Learned estimates of DFT results for materials that may not exist:

film of cubic Li2S(110) on cubic KBr(110) by ML-r²SCAN+rVV10 → interface dipole 0.89 eV
film of tetragonal SrS2(001) on SiO2(100) [I-42d] by ML-r²SCAN+rVV10 → interface dipole -1.59 eV
film of HfO2(001) [Pbca] on cubic RbHgF3(100) by ML-r²SCAN+rVV10 → interface dipole 1.97 eV
Fm-3m BaSe(100) on C2/c CaAl4O7(110) by ML-r²SCAN+rVV10 → interface dipole -0.33 eV